# Neural-network predictions for possibly hypothetical materials (not calculations)

According to ML-r2SCAN+rVV10, the (10-1) surface of LiMg2SbP (P21) has an ionization potential of 4.01 eV.
At the ML-r²SCAN level, a TiSnS4(010) slab (Cmmm, #65) shows an ionization potential of 6.39 eV.
At the ML-r²SCAN level, the (10-11) face of Re2O7 (rhenium(VII) oxide) (R-3, #148) shows an ionization potential of 9.13 eV.
According to ML-r2SCAN+rVV10, a MoGe26P27(110) slab (F-43m, #216) has an ionization potential of 5.07 eV.
At the ML-r²SCAN level, the (101) surface of K2HgCdH4 (I-42m) shows an ionization potential of 4.47 eV.
According to ML-r2SCAN+rVV10, a LiMgScTe3(10-10) slab (P6_322, #182) has an ionization potential of 5.25 eV.
According to ML-r²SCAN, a Tm2Te4O11(001) slab (C2/c, #15) (remark: 4f levels left out) has an ionization potential of 5.78 eV.
According to ML-r²SCAN, the (310) surface of MoFe2P12 (Pbcn) has an ionization potential of 5.18 eV.
At the ML-r²SCAN level, an AcVO4(110) slab (F-43m, #216) shows an ionization potential of 6.93 eV.
According to ML-r²SCAN, a Cs2InGaH8(101) slab (Pnma, #62) has an ionization potential of 5.70 eV.
At the ML-r²SCAN level, a Sr3ZnGe3ZrO12(100) slab (P4_1, #76) shows an ionization potential of 6.07 eV.
At the ML-r²SCAN level, a RbPd2Te3(0001) slab (R-3m, #166) shows an ionization potential of 3.32 eV.
At the ML-r²SCAN level, an InNbF6(01-12) slab (R-3, #148) shows an ionization potential of 7.34 eV.
According to ML-r²SCAN, a LaGeP2F(111) slab (Pmn2_1, #31) has an ionization potential of 4.54 eV.
According to ML-r2SCAN+rVV10, the (10-1) surface of CuCrSb2S6 (C2) has an ionization potential of 5.34 eV.
According to ML-r²SCAN, a Cu2GaAlTe4(010) slab (Pmn2_1, #31) has an ionization potential of 4.71 eV.
According to ML-r²SCAN, the (100) surface of Np2O2BrCl (P4mm) has an ionization potential of 3.73 eV.
According to ML-r2SCAN+rVV10, the (011) surface of BiIn3Te6 (Pnma) has an ionization potential of 5.20 eV.
According to ML-r²SCAN, the (041) face of CuNb2O6 (copper niobate) (Pbam, #55) has an ionization potential of 6.76 eV.
At the ML-r²SCAN level, a Ca4MgBe12Cd3Se20(20-23) slab (P-6m2, #187) shows an ionization potential of 5.52 eV.
According to ML-r2SCAN+rVV10, a Cu2HgSnTe2S2(1-32) slab (P1, #1) has an ionization potential of 5.14 eV.
According to ML-r²SCAN, an O3GeC3(3-2-12) slab (R-3, #148) has an ionization potential of 6.04 eV.
At the ML-r2SCAN+rVV10 level, the (201) surface of CsTl3Se2 (C2/m) shows an ionization potential of 3.45 eV.
According to ML-r²SCAN, the (021) face of Tl2CO3 (thallium carbonate) (C2/m, #12) has an ionization potential of 5.41 eV.